At the ML-HSE06 + spin-orbit coupling level, the In0.1875Al0.125Ga0.6875As–InGaP (In content 50%) heterointerface, strained to In0.25Al0.75Sb (001) (remark: this method failed a lab check) shows a hole barrier from the first layer into the second of 0.24 eV.